Estimated by a model fitted to DFT

α-Al2O3, Fe on Al's site next to Mo on Al's site / ML-HSE06 / binding energy (positive if they attract) (between neutral defects) 1.05 eV
4H-SiC in P63mc, Ga in place of one C atom next to an O atom occupying a C site / estimated HSE06 (remark: shallow levels aren't counted) / transition level below conduction band (+1/0) 0.7 eV
α-quartz SiO2, As_O substitutional defect with a single Hf atom replacing Si as its nearest neighbour / surrogate HSE06 (remark: shallow levels aren't counted) / transition level above valence band (0/-1) 4.01 eV
monoclinic HfO2, nearest-neighbor pair of a chromium atom at an interstitial site and tungsten substituting for hafnium / ML-estimated HSE06 (remark: shallow levels aren't counted) / (+1/0) level measured from the valence band maximum 3.75 eV
HfZrO4 in Pc, 1NN complex of Ta on the Hf sublattice with Re substituting for Hf, an ordered alloy / estimated HSE06 (remark: shallow levels aren't counted) / (0/-1) level measured from the valence band maximum 4.64 eV
wurtzite GaN, C substituting for Ga paired with a C atom at an interstitial site / ML-estimated HSE06 (remark: shallow levels aren't counted) / transition level above valence band (+2/+1) 1.22 eV
beta-Ga2O3 in C2/m, B on Ga's site next to Ti on Ga's site / ML-HSE06 (remark: shallow levels aren't counted) / ε(+2/+1) above the valence band maximum 0.29 eV